Predictions of a model fitted to DFT for possibly hypothetical materials:

We ran ML-r2SCAN on the neutral vanadium vacancy in orthorhombic vanadium chromium carbide V2Cr2C3 (#63) (V-rich conditions) and found that its formation energy E_f is 3.6 eV.
We ran ML-r²SCAN+rVV10 on the neutral S vacancy in monoclinic lanthanum copper sulfide LaCu3S3 (#8) (S-rich conditions) and found that its formation energy E_f is 3.2 eV.
When a neutral Y vacancy in Y6P2Se3S (C2/m) (Y-rich) is calculated with ML-r²SCAN+rVV10, the formation energy E_f is 2.0 eV.
We ran ML-r2SCAN on a neutral Se vacancy in Sc5S4Se (Immm) (Se-rich) and found that its formation energy E_f is 3.6 eV.